# Learned estimates of DFT results for known or invented materials

[an ML model of the study of a defect (r2SCAN, against HSE06's band edges)] indium antimonide (InSb) (F4̄3m), Se interstitial defect (remark: further charges may be stable): defect formation energy for a midgap Fermi level, minimized over the allowed atomic chemical potentials = 1.84 eV
[ML-r2SCAN with HSE06 band edges] Sr₂CdMoO₆ (P2₁/c), Te-for-O substitution, in the growth that favours it most (remark: further charges may be stable): formation energy (E_F = E_g/2) = 2.44 eV
[an ML model of the study of a defect (r2SCAN, against HSE06's band edges)] HfTiO4 (P-1), interstitial Li (remark: further charges may be stable): defect formation energy for a midgap Fermi level, minimized over the allowed atomic chemical potentials = -0.42 eV
[ML-r2SCAN+rVV10 with HSE06 band edges] Pt₃SeS₂ (C2/c), S-on-Se antisite, in the growth that favours it most (remark: further charges may be stable): formation energy (E_F = E_g/2) = -0.04 eV